Ag₂ZnGeTe₂S₂ (P2₁2₁2, No. 18); ML-r2SCAN+rVV10; G-modulus: 17 GPa
Ba2Sn2AsP3 (C2), Ce on Ba's site, in the growth that favours it most; ML-r2SCAN with HSE06 band edges (remark: further charges may be stable); ΔH_f (E_F = E_VBM + E_g/2): 1.1 eV
Y2Pd2O5 (P42/m), interstitial Pd, in the growth that favours it most; ML-r2SCAN with HSE06 band edges (remark: further charges may be stable); ΔH_f (E_F = E_VBM + E_g/2): 3.8 eV
amorphous Ge₃₇Se₃₉Te₂₄; ML-r2SCAN+rVV10 (remark: a learned potential made the glass); ρ: 4.8 g/cm^3
dicobalt nitride (Co₂N) (Pbcn, No. 60); ML-DFT (r2SCAN); bulk elastic modulus: 207 GPa
amorphous Si₀.₇₂Ba₀.₂₈O₀.₆₈₈N₀.₆₈₈; ML-r2SCAN+rVV10 (remark: a learned potential made the glass); ρ: 3.8 g/cm^3
ZrO₂ covered by Zr₃La; ML-DFT (r2SCAN) (remark: a learned potential made the glass; this method failed a lab check); WF_eff: 3.6 eV
tetragonal PbTiO₃(100) with a hexagonal AlN(101̄0) overlayer; ML-r2SCAN+rVV10 (remark: this method failed a lab check); work of interfacial separation: 2.5 J m⁻²
rhombohedral Sr₂NI(101̄4)/hexagonal ZnS(0001)A [4H polytype] interface; ML-r2SCAN+rVV10 with HSE06 band edges; VBO (film − the substrate): 1.2 eV
Y₃TiRu₂ (P4/mmm, No. 123); ML-DFT (r2SCAN); predicted electronic band gap: 0.0 eV
MgHg₂Te₃ (Cc, No. 9); ML-r2SCAN+rVV10; predicted electronic band gap: 0.6 eV
Cs2HfI5Cl (I4mm); ML-r2SCAN+rVV10; hole eff. mass: 0.9 m_e
ScPt₂ (Fd3̄m, No. 227); ML-DFT (PBEsol); intrinsic resistivity at 300 K: 47 uOhm cm
barium carbide (BaC₂) (C2/m, No. 12); ML-DFT (r2SCAN); ε_inf: 3.4
CaScCF (I4₁/a, No. 88); ML-hybrid DFT (HSE06); predicted electronic band gap: 1.8 eV
Pd(001) on ThO2(111) (fluorite structure); ML-r2SCAN+rVV10 (remark: this method failed a lab check); work of separation (WoS): 1.4 J m⁻²